# Estimates from a network trained on simulations for possibly hypothetical materials

With ML-DFT (r2SCAN), we obtain for Nb as a dilute alloying solute in cubic Fe in Pm-3n a solution energy referenced to the solute's elemental chemical potential of 0.3 eV.